Estimates, from a fitted model

Columns: ML-estimated incompressibility [GPa]; ML-estimated highest phonon frequency [cm⁻¹]; ML-estimated point of fusion [K]
Ti3Si0.39Sn0.61C2 = 170, 684, 2387
Fe2Ge3Sc = 130, 313, 1355
Ba0.08Ca0.92N2 = 80, 1535, 1262
La1.3B0.7Mo2O9 = 71, 1172, 1374
As4EuNi4Rb = 48, 278, 1324
Ba24Sn136 = 39, 133, 764
BaF5V = 44, 628, 1114
Er4O9Sr3 = 120, 669, 2438